formula & space group & method & Debye temperature θD [K] \\
\hline
La-Sc-Ga compound LaScGa₁₀ & Pmmm, orthorhombic & ML-r2SCAN & 256 \\
Ca-Ir-Be-Al compound Ca₂Ir₂BeAl₃ & Cm, monoclinic & ML-r2SCAN & 314 \\
Mo₆In₂Lu₂Li₁₈O₂₇ & Cm, monoclinic & ML-r2SCAN & 571 \\
Li₂Cr₂TiS₆ (lithium chromium titanium sulfide) & C2/m, monoclinic & ML-r2SCAN & 424 \\
Al₂Ir₂TaCoLa₂ & Pm, monoclinic & ML-r2SCAN & 237 \\
Y6Ti3Zn4Cu2 & P-6m2 & ML-r2SCAN & 286 \\
Ge2SnTe4 & C2/m & ML-r2SCAN+rVV10 & 172 \\
Y6GeSe5 & C2/m & ML-r2SCAN & 325 \\